Estimated by a model fitted to DFT

Crystal & Method & Remark & W$_{sep}$ [J m-2] \\
\hline
Pm-3m YZn(111) on Pnma MgB4(100) & ML-r2SCAN+rVV10 & this method failed a lab check: work of separation & 2.7 \\
Pt(001)/cuprite-type Cu$_2$O(111) stack & ML-r2SCAN+rVV10 & this method failed a lab check: a work of adhesion's change between two substrates & 2.5 \\
HfN(100) on K$_3$AuO(100) & ML-r2SCAN+rVV10 & this method failed a lab check: work of separation & 0.6 \\
Y$_2$BiO$_2$(103) on SrP(10$\bar{1}$0) & ML-r2SCAN+rVV10 & this method failed a lab check: work of separation & 1 \\
PdTe(10$\bar{1}$0) on MoSe$_2$(0001) & ML-r2SCAN+rVV10 & this method failed a lab check: work of separation & 0.3 \\
P63/mmc BaAgP(0001) on C2/c MgGeO3(110) & ML-r2SCAN+rVV10 & - & 0.6 \\
VIr$_3$(100) on MnPt(001) & ML-r2SCAN+rVV10 & - & 5.3 \\
CoGe$_2$(110) on TlAsS$_2$(001) & ML-r2SCAN+rVV10 & this method failed a lab check: work of separation & 1.4 \\
Pm-3m TbZn(111) on P6422 TaSi2(0001) & ML-r2SCAN+rVV10 & - & 3.3 \\
C2/m Pt3Si(10-1) on P63mc GaN(11-20) & ML-r2SCAN+rVV10 & this method failed a lab check: work of separation & 2.2 \\
Nb$_5$Si$_3$(110) on Pt(111) & ML-r2SCAN+rVV10 & - & 5.2 \\
Lu(10$\bar{1}$1) on Nb$_6$C$_5$(11$\bar{1}$) & ML-r2SCAN+rVV10 & - & 4.1 \\